Approximate values: calculated results with some random noise added.

With the approximate r²SCAN functional, the unrelaxed work of separation for Hf₃Sn/Al₂O₃ (remark: a learned potential made the glass) works out to about 2.11 J/m².
In the approximate r2SCAN+rVV10 description of ML Sb₂Te₃ in contact with W (111) (remark: the sheet didn't stay whole), the unrelaxed work of separation is 4.25 J/m².
Approximate HSE06 binding energy (positive if they attract) (between neutral defects) for Ga on the Si site neighboring Ga on the Si site (Ga_Si–Ga_Si) in 4H-carborundum (No. 186): 0.2 eV.
For a system consisting of a C vacancy defect neighboring a C vacancy defect (Vac_C–Vac_C) in 4H-carborundum (No. 186), the approximate HSE06 transition level above valence band (-1/-2) is about 2.74 eV.
According to approximate r2SCAN with HSE06 band edges, the hole barrier for ZrIr3 on AlN(10-10) (remark: this method failed its lab check) equals 2.68 eV.
When the Cd₀.₆₂₅Mg₀.₃₇₅S₀.₇₅Te₀.₂₅/InAsP (50% P) heterojunction (substrate: InP(110)) (remark: this method failed a lab check: barrier for electrons) is treated with approximate HSE06 + SOC, the electron barrier from the first layer into the second is -0.14 eV.
The short answer is that the approximate HSE06 metastable transition level above valence band (-1/-2) for F on O's site next to N on O's site in α-quartz SiO2 (P3221) is 6.0 eV.
Within the approximate r²SCAN approximation, the segregation energy per defect for a Σ11(113) grain boundary in Ir with P for its tight atom takes the value about -1.59 eV.
Density functional theory with approximate HSE06 puts the transition level below conduction band (+3/+1) for F on the O site neighboring an O vacancy defect (F_O–Vac_O) in rutile titanium(IV) oxide (remark: sensitive to the host's soft mode; F_O–v_O(+3) may not be converged) at 0.44 eV.
For the KTaO₃/SrHf₀.₂₅Ti₀.₇₅O₃ heterojunction (substrate: KTaO₃(001)) (remark: this method failed a lab check: barrier for electrons), the approximate dielectric-dependent hybrid + SOC electron barrier from the first layer into the second is about 0.1 eV.
In this work, the binding energy (positive if they attract) (Si_Al(+1) + v_O(+2) → Si_Al–v_O(+3)) for Si on the Al site neighboring an O vacancy defect (Si_Al–Vac_O) in rhombohedral perovskite lanthanum aluminium oxide at the approximate HSE06 level is -0.17 eV.
For Al on the Si site neighboring a Si-on-C antisite defect (Al_Si–Si_C) in 4H-carborundum, the lowest energy found relative to the nearest pair (charge -1, 3.15 Å apart) at the approximate r²SCAN level of theory is -0.5 eV.
Within approximate HSE06, the migration barrier (in all three dimensions) for Sb interstitial migration in ordered zinc-blende SiGe (No. 216, 1+ charge state) (remark: In r2SCAN a form with the displaced host atom further from the guest, or the host further rearranged, lies up to 0.2 eV below the lowest compact form; In r2SCAN the search met a form with two or more host atoms on other elements' sites, 1.3 eV under the path's top) comes to about 1.24 eV.
As for P4/nmm LaOF(101) on Fm-3m Mg2Sn(111), the conduction offset (film less substrate) with approximate r2SCAN+rVV10 with HSE06 band edges comes out at 2.03 eV.
